ML-r²SCAN+D4 gives Br3 I2 Li1 Mg2 [P21, monoclinic] a shear modulus G of 10.8 GPa. ML-r²SCAN+rVV10 predicts that a-(La2O3)0.573(Nb2O5)0.245(SiO2)0.182 (remark: a learned potential made the glass) has a ΔE_f of -3.48 eV atom⁻¹. ML-r2SCAN meta-GGA predicts that RhSn2 on β-Ga2O3(010) has an interface energy E_int of 1.48 J/m2. ML-r²SCAN, quasi-harmonic to first order predicts that Nb1 Ni1 Ru1 [Pnma, orthorhombic] has a mean linear thermal expansion coefficient at room temperature from r2SCAN of 8.0 ×10⁻⁶ K⁻¹.